ML estimates:

We ran ML-r2SCAN+rVV10 on C₅H₉N₂O₈La (C222₁) and found that its hole mass (along c) is 4 m_e.